Ti2Ga3 on Si(001), with segregated Ir; ML-DFT-r2SCAN; interfacial energy σ 0.43 J/m2
Nb4N5 on AlN(0001); ML-DFT-r2SCAN; interfacial energy σ 1.21 J/m2
Ni3Sb on α-Ga2O3(0001); ML-DFT-r2SCAN; interfacial energy σ 1.20 J/m2
TiGa3 on AlGaN2(000-1); ML-DFT-r2SCAN; interfacial energy σ 0.66 J/m2
PtCoO₂ contact on diamond(100); ML-DFT-r2SCAN; interfacial energy σ 2.44 J/m2
LaRh₂ contact on AlN(0001̄); ML-DFT-r2SCAN; interfacial energy σ 1.65 J/m2
Er₅Si₃ contact on Si(100), with segregated Sn; ML-DFT-r2SCAN; interfacial energy σ 0.54 J/m2
Zr₃In contact on Cd₂SeTe(110); ML-DFT-r2SCAN; interfacial energy σ -0.11 J/m2
YRh contact on CdSe(0001̄); ML-DFT-r2SCAN; interfacial energy σ -0.84 J/m2
YCu2 on BAs(001); ML-DFT-r2SCAN; interfacial energy σ -0.47 J/m2
RhSi contact on c-BN(001); ML-DFT-r2SCAN; interfacial energy σ 4.24 J/m2
Ti on BeTe(110); ML-DFT-r2SCAN; interfacial energy σ 0.08 J/m2
Er₃Si₅ contact on BP(001); ML-DFT-r2SCAN; interfacial energy σ 0.63 J/m2
Mo₃Si contact on AlGaN₂(0001); ML-DFT-r2SCAN; interfacial energy σ 1.84 J/m2
VCoSi on Si(110); ML-DFT-r2SCAN; interfacial energy σ 1.51 J/m2
Nb3In on F-terminated diamond(111); ML-DFT-r2SCAN; interfacial energy σ -3.86 J/m2